Machine-learning estimates for possibly hypothetical materials.

Crystal	Space group	Case	Method	ω at 50% κph accumulation [cm-1]
Na3MoBr6	Pbam	at 300 K	ML-r2SCAN+U+rVV10	25
ZnMnIn4O8	F-43m	300 K	ML-r2SCAN+U	55
Na2BeGeO4	P21/c	300 K	ML-DFT-r2SCAN	62
Rb2SnPbS5	P1	at 300 K	ML-r2SCAN+rVV10	23
Ba4SbO7	P21	300 K	ML-DFT-r2SCAN	36
MgSnAs2	P-4m2	300 K	ML-r2SCAN+rVV10	42
K5Ga2Bi5I2O13	P-1	300 K	ML-DFT-r2SCAN	29
Zn2Si2As3P	C2	300 K	ML-DFT-r2SCAN	47
GaSiPSe	R3m	300 K	ML-r2SCAN+rVV10	74
Ra2VS3F2	Pnma	300 K	ML-DFT-r2SCAN	31
Mg9Ti3Cd3Se19	Pbam	300 K	ML-r2SCAN+rVV10	32
YNaTe2O8	I-4	300 K	ML-DFT-r2SCAN	59
Ba2TaO5	P-1	at 300 K	ML-DFT-r2SCAN	42
La3CuGeTe7	P63	300 K	ML-r2SCAN+rVV10	27
olivine-type NaYGeO4	-	300 K	ML-DFT-r2SCAN	62
Sc2(HfN2)3	R-3c	at 300 K	ML-DFT-r2SCAN	66
Sr4MgZnTe2O12	P4nc	300 K	ML-r2SCAN+U	64
FeB2GaO6	P1	at 300 K	ML-r2SCAN+U	101
Sc2WO6	P42/n	at 300 K	ML-DFT-r2SCAN	61
Rb4La3SbS8	R-3m	at 300 K	ML-r2SCAN+rVV10	37
Li2BeGeS4	Pna21	at 300 K	ML-DFT-r2SCAN	53
Ca(H2PO4)2·H2O	P-1	300 K	ML-DFT-r2SCAN	53
Ba3Ca3Tl2Ga2P8	P21	300 K	ML-r2SCAN+rVV10	30
La2WO5(O2)	Cm	300 K	ML-DFT-r2SCAN	47